Crystal  Symmetry  Method  Remark  Result
interface between La0.8Hf0.2O1.6 and 4H-SiC  -  ML-r2SCAN with hybrid band edges  a learned potential made the glass; this method failed a lab check  conduction band discontinuity ΔEc (positive if higher in La0.8Hf0.2O1.6) 0.29 eV
amorphous In55Zn26Sn13Pb6 oxide  -  ML-r2SCAN+rVV10  a learned potential made the glass  ΔE_form -1.73 eV atom⁻¹
RhTiRuO6  P-31c, No. 163  ML-r2SCAN  -  predicted electronic band gap 0.00 eV
Ca2SbAt  R-3m, No. 166  ML-r2SCAN  -  isotopically pure average lattice thermal conductivity at 300 K (r2SCAN, BTE) 1.32 W m-1 K-1